# Learned estimates of DFT results for materials that may not exist

Task: estimate the ML-r2SCAN+rVV10 result for a-Si<sub>0.52</sub>Bi<sub>0.41</sub>Ti<sub>0.07</sub>O<sub>1.795</sub> (remark: a learned potential made the glass).
Answer: avg. bond length 1.959 Å

Q: What does ML-r2SCAN+rVV10 with HSE06 band edges give for the R-3 CrCl<sub>3</sub>(0001)/Pm-3m KMgF<sub>3</sub>(100) heterojunction?
A: The CBO (CrCl<sub>3</sub> − KMgF<sub>3</sub>) is -5.00 eV.